Machine-learning estimates, not calculations

hexagonal Mg(10-11) on tetragonal MoO2(101) | estimated r2SCAN+rVV10 | work of separation: 2.05 J/m²
orthorhombic BiGaO3(001) on HfO2(010) [Pbca] | estimated r2SCAN+rVV10 | work of separation: 2.17 J/m²
orthorhombic NdScO3(001) on cubic Ge(100) | estimated r2SCAN+rVV10 | work of separation: 1.28 J/m²
tetragonal HfH2(101) on rhombohedral Ni3Se2(10-11) | estimated r2SCAN+rVV10 | work of separation: 1.85 J/m²